formula  symmetry  case  theory  remark  result
Na2Sm6SiSnS14  P63  -  ML-DFT (r2SCAN)  -  mean linear thermal expansion at 300 K 12.6 ppm/K
ZnFe3Cu3Se6S  I-42d  (102) surface, from the bulk band edges  ML-hybrid DFT (HSE06)  -  ionization potential 6.17 eV
film of cubic YNi₂ (111) on monoclinic Ba₂TiO₄ (101̄)  -  -  ML-r2SCAN+rVV10  this method failed a lab check  work of separation 1.60 J/m²
orthorhombic Rb₃Na₂Au₅Br₂₀  #26  -  ML-hybrid DFT (HSE06)  -  electronic permittivity 3.95
In₀.₅Al₀.₃₁₂₅Ga₀.₁₈₇₅As/InAs heterojunction on a (110) InP substrate  -  -  ML-HSE06 with spin–orbit coupling  this method failed a lab check  hole barrier from the first layer into the second -0.36 eV
trigonal RaSr₂Se₃  #164  -  ML-PBE0  -  formation energy -2.20 eV per atom
Ni3ZrTe2S2  Cmm2  -  ML-DFT (r2SCAN)  -  formation energy -0.66 eV per atom
orthorhombic NaFeSnO₄  #62  -  ML-hybrid DFT (HSE06)  -  electronic permittivity 4.07
Hf2S3  P63/mmc  -  ML-r2SCAN+rVV10  -  formation energy -1.71 eV per atom
hexagonal InGaO₃ (112̄0)/tetragonal Ba₂ZnN₂ (001) heterojunction  -  -  ML-r2SCAN+rVV10 with HSE06 band edges  -  valence offset (film less substrate) -2.61 eV
tetragonal ordered GaAs₀.₅P₀.₅  #115  C substitutional on As (C_As), in the growth limit that most favours this defect  ML-r2SCAN with HSE06 band edges  further charges may be stable  formation energy with Fermi level in mid gap 1.22 eV
monoclinic CdSe  #5  antisite Se on the Cd sublattice (Se_Cd), in the growth limit that most favours this defect  ML-r2SCAN with HSE06 band edges  further charges may be stable  formation energy with Fermi level in mid gap 1.42 eV
C20H24N2  P-1  -  ML-r2SCANh  -  predicted band gap 3.60 eV
monoclinic CuHgHfO₄  #5  -  ML-hybrid DFT (HSE06)  -  electronic permittivity 4.62
film of cubic MnS (100) on cubic Rb₂TeCl₆ (110)  -  -  ML-r2SCAN+rVV10  this method failed a lab check  work of separation 0.28 J/m²
monoclinic BiThSe₄  #12  -  ML-r2SCAN+rVV10  -  predicted band gap 0.94 eV